Approximate values from a learned model for materials that may not exist (not first-principles results).

When the (101) BaSrNb$_{2}$O$_{7}$ surface (P1) (from the bulk band edges) is calculated with ML-r2SCAN, the ionization energy is 6.00 eV. We ran an ML model of a dielectric-dependent hybrid with spin–orbit coupling on BaSn0.5Ge0.5O3/LaScO3 on K0.5Ag0.5Ta0.75Sb0.25O3(001) (remark: this method failed a lab check) and found that its valence band step from the second layer to the first layer is -0.31 eV. We ran ML-HSE06 with spin–orbit coupling on the ZnSe/InP interface, coherently strained to (110)-oriented ZnSe (remark: this method failed a lab check) and found that its valence band step from the second layer to the first layer is -0.71 eV. When Pnma Co2Si(001) on I4/mmm La2O2Te(102) is calculated with ML-r2SCAN+rVV10 with HSE06 band edges (remark: this method failed a lab check), the n-type Schottky barrier is 1.69 eV. When Tm$_{3}$Ni$_{7}$Cu$_{2}$ (P6$_{3}$/mmc) is calculated with ML-r2SCAN, the heat of formation is -0.41 eV per atom. When Cu on the O site (CuO) in CuSc$_{7}$O$_{12}$ (R-3) is calculated with ML-r2SCAN with HSE06 band edges (remark: further charges may be stable), the charge-state transition level (+/0) referenced to the VBM is 2.10 eV. When a native Y interstitial (Y$_{\mathrm{i}}$) in Y$_{5}$ScN$_{6}$ (C2/m) is calculated with ML-r2SCAN with HSE06 band edges (remark: further charges may be stable), the charge-state transition level (+/0) referenced to the VBM is 1.01 eV. We ran ML-r2SCAN on a neutral missing S atom (VS) in AgGaTeS (Cc) (S-rich limit) and found that its ΔE$_{f}$ is 2.41 eV. When a neutral missing vanadium atom (Va$_{\mathrm{V}}$) in MgVF$_{3}$ (P4mm) (V-rich limit) is calculated with ML-r2SCAN+U, the ΔE$_{f}$ is 0.57 eV. We ran ML-r2SCAN on RbNiF5 (P212121) and found that its bulk modulus K is 23.3 GPa. We ran ML-r2SCAN on amorphous Al$_{0.62}$Ta$_{0.38}$O$_{1.414}$N$_{0.31}$ (remark: a learned potential made the glass) and found that its per-atom formation energy is -2.65 eV per atom. We ran ML-r2SCAN on HfNb$_{2}$Ge$_{7}$Mo$_{6}$ (P-3m1) and found that its heat of formation is -0.25 eV per atom. When NaLaMg$_{3}$GaNi$_{2}$ (P6$_{3}$/mmc) is calculated with ML-r2SCAN, quasi-harmonic to first order, the average linear CTE at 300 K (r2SCAN) is 18.5 ppm/K. When a largely disordered Zn$_{3}$Mg gate on amorphous Al$_{2}$O$_{3}$, with 2 interfacial O atoms per nm² is calculated with ML-r2SCAN (remark: a learned potential made the glass; this method failed a lab check), the effective work function is 3.85 eV. We ran ML-r2SCAN with HSE06 band edges on a missing N atom (VN) in Ca$_{3}$N$_{2}$ (P321) (at the chemical potential limit most favorable to the defect) (remark: further charges may be stable) and found that its defect formation energy at mid-gap is 0.03 eV. We ran ML-r2SCAN on a neutral missing O atom (VO) in double perovskite Sr$_{2}$NdSbO$_{6}$ (O-rich limit) and found that its ΔE$_{f}$ is 4.74 eV.